Approximate values: calculated results with some random noise added.

The E_bind ((N_O–Li_i)^{+1} formed from N_O^{0} + Li_i^{+1}, positive if bound) that approximate HSE06 assigns to a N–Li defect pair (N_O–Li_i) in β-Ga2O3 is 0.1 eV.
Within the approximate r2SCAN approximation, the E_bind ((Hf_Al–N_O)^{0} formed from Hf_Al^{+1} + N_O^{-1}, positive if bound) for Hf on Al's site next to N on O's site in α-Al2O3 (R-3c) takes the value about 0.64 eV.
The E_bind ((Cl_C–V_Si)^{+2} formed from Cl_C^{+3} + V_Si^{-1}, positive if bound) that approximate r2SCAN assigns to a Cl–vacancy defect pair (Cl_C–V_Si) in 4H-SiC (remark: v_Si can rearrange into a lower defect) is about 4.8 eV.
Note on a Sc–H defect pair (Sc_Hf–H_i) in HfZrO4 (Pc, monoclinic, ordered alloy structure) (remark: the host may rearrange around Sc_Hf(+1)): E_bind (Fermi level at the host's own trapped hole's level, positive if bound) with approximate HSE06 is about -0.04 eV.
Method: approximate HSE06; property: E_bind ((N_O–N_O)^{-2} formed from N_O^{-1} + N_O^{-1}, positive if bound); structure: a N–N defect pair (N_O–N_O) in hexagonal La2O3 (remark: a level of N_O–N_O may be missing); value: about 0.1 eV.
The approximate HSE06 value of the E_bind ((Ga_Sn–N_O)^{-2} formed from Ga_Sn^{-1} + N_O^{-1}, positive if bound) for a Ga–N defect pair (Ga_Sn–N_O) in alpha-SnO is about -0.23 eV.
The E_bind ((Al_Y–F_O)^{+1} formed from Al_Y^{0} + F_O^{+1}, positive if bound) obtained with approximate PBE0 for an Al–F defect pair (Al_Y–F_O) in cubic Y2O3 (Ia-3, cubic) is 0.34 eV.
With exchange and correlation described by approximate r2SCAN, the E_bind ((Al_B–Al_B)^{-1} formed from Al_B^{-1} + Al_B^{0}, positive if bound) for an Al–Al defect pair (Al_B–Al_B) in hexagonal BN (remark: Al_B–Al_B(-1) has rearranged away from the named sites) is about 1.0 eV.
Result for a S–O defect pair (S_Ge–O_i) in Ge, approximate HSE06 level, E_bind (Fermi level in the middle of the gap, positive if bound): about 0.36 eV.
